At the ML-r²SCAN level, Ti12CoBa3 in P4/mmm, no. 123 shows a formation energy of 0.19 eV per atom.
According to ML-r²SCAN, Y16BiHf15O56 in R-3m, no. 166 has a formation energy of -3.75 eV per atom.
At the ML-r²SCAN level, Y21Th8Co7Mo3Pt in Pm-3m, no. 221 shows a formation energy of -0.03 eV per atom.
At the ML-r²SCAN level, BaSrBiSbO6 in P-1, no. 2 shows a formation energy of -2.22 eV per atom.
At the ML-r²SCAN level, MnRa3Te4 in Cm, no. 8 shows a formation energy of -1.64 eV per atom.
At the ML-r²SCAN level, BeAlBON2 in R3m, no. 160 shows a formation energy of -1.84 eV per atom.
At the ML-r²SCAN+rVV10 level, C11H5F4NO in P-1 shows a formation energy of -0.41 eV per atom.
At the ML-r²SCAN+U level, CaMn4O8 in P-1, no. 2 shows a formation energy of -2.15 eV per atom.